Predictions of a model fitted to DFT for possibly hypothetical materials (not calculations):

ML-DFT (r2SCAN) run on orthorhombic Rb2ZnF4 (Pnma) finished: reflectance below the gap = 0.0328
ML-PBEsol+U run on monoclinic NiV3O8 (Cm) finished: reflectance below the gap = 0.243
ML-r2SCAN+U and HSE06 run on orthorhombic SrPr2NiO5 (Immm) finished: reflectance below the gap = 0.118
ML-hybrid DFT (HSE06) run on RaSrMg2F8 (I-4) finished: reflectance below the gap = 0.0304
ML-hybrid DFT (HSE06) run on triclinic CaNbVMoSe8 (P-1) finished: reflectance below the gap = 0.283
ML-hybrid DFT (HSE06) run on Ac3UO6Br3 (P63/m) finished: reflectance below the gap = 0.117
ML-hybrid DFT (HSE06) run on monoclinic BaPd2S4 (P21/m) finished: reflectance below the gap = 0.216
ML-hybrid DFT (HSE06) run on Ba3ScYS6 (R-3c) finished: reflectance below the gap = 0.153
ML-DFT (r2SCAN) run on CaHfIrO6 (P-31c) finished: reflectance below the gap = 0.185
ML-hybrid DFT (HSE06) run on tetragonal AuFeCdSiSe4 (I-4) finished: reflectance below the gap = 0.225
ML-hybrid DFT (HSE06) run on tetragonal SrMnSi2O6 (P42mc) finished: reflectance below the gap = 0.0611
ML-r2SCAN and HSE06 run on monoclinic AuN2O6 (C2/c) finished: reflectance below the gap = 0.086